## Li₃CaB₆C₆ [P3̄1m, #162]
ML-r2SCAN meta-GGA results
Im(ε) at 633 nm: 2.8